- Y₆HfBiSb₃Te₃ (No. 12): ML-r²SCAN+rVV10 total density of states (TDOS) at E_F 0.33 per eV per atom